Approximate values from a learned model (not first-principles results)

[ML-r²SCAN] CuPdSbScSr in P2_1/m, #11: smallest principal plasma frequency = 1.60 eV
[ML-r2SCAN+rVV10 shifted to the HSE06 gap] Ba3Bi2S7 in C2/m, #12: Δn at 589 nm = 0.251
[ML-r2SCAN+rVV10 shifted to the HSE06 gap] C2H8N6CuS2 in P2_1/c, #14: constringence = 21.6
[ML-r2SCAN+U] FeLa4O7 in Imm2, at 300 K: lattice contribution to the thermal diffusivity = 1.04 mm²/s
[ML-r²SCAN] RbCuHfO2S in Cm: effective mass of electrons along the crystallographic c axis = 1.50 m0
[ML-r²SCAN] BiLa12Pd6 in Im-3, #204: net spin moment = 0.019 Bohr magnetons per atom
[ML-r2SCAN+rVV10 shifted to the HSE06 gap] Cs2Ag2HfS4 in C222: RI (long-wavelength limit) = 2.17
[ML-r²SCAN] Ba2MgPt3Sb4 in P-4m2, #115: reflectivity at 650 nm = 37.6 %
[ML-r²SCAN] Cs3Pr(AsO4)2 in P21: T_Debye = 232 K
[ML-r²SCAN] Ir3Mg2Zn in P-3m1, #164: Poisson's ratio ν = 0.296
[ML-r²SCAN] N6Si3Sr4Ti in Im-3m, #229: ε″ (interband, 1 eV) = 8.5
[ML-r²SCAN] AlBiO4Sr in I4mm, #107, evaluated at temperature T = 300 K: percentage share of four-phonon interactions in the scattering of heat-conducting phonons = 11.5